{"compound": "BeIn4As4Se", "space_group": "R3m", "method": "ML-r²SCAN", "electronic permittivity by r2SCAN": 11.1}
{"compound": "lead metastannate–LaAl0.25In0.75O3 heterointerface, pseudomorphic on KTa0.25Nb0.75O3(001)", "method": "an ML model of a dielectric-dependent hybrid + SOC", "remark": "this method failed a lab check", "electron barrier from the first layer into the second [eV]": 1.92}
{"compound": "Mg2Ni2Bi2TeS", "space_group": "I2_12_12_1", "method": "ML-r²SCAN", "bulk modulus [GPa]": 61}
{"compound": "Ge0.19As0.1Sb0.71 glass", "method": "ML-r2SCAN+D3", "remark": "a learned potential made the glass", "estimated gap without tail states [eV]": 1.05}
{"compound": "BaCaLa2Pt", "space_group": "P4/mmm", "method": "ML-r²SCAN", "plasma frequency [eV]": 2.61}
{"compound": "In0.625Al0.375P–Al0.5Ga0.5As heterointerface, pseudomorphic on InAs(001)", "method": "ML-HSE06 + SOC", "remark": "this method failed a lab check", "electron barrier from the first layer into the second [eV]": -0.14}
{"compound": "β-Ga2O3–β-Al0.25Ga1.75O3 heterointerface, pseudomorphic on β-Al1.5In0.25Ga0.25O3(010)", "method": "an ML model of a dielectric-dependent hybrid + SOC", "remark": "this method failed a lab check", "electron barrier from the first layer into the second [eV]": 0.25}
{"compound": "Cr4SnS8 (100)", "space_group": "F-43m", "method": "ML-r2SCAN+rVV10", "surface energy [J/m2]": 0.57}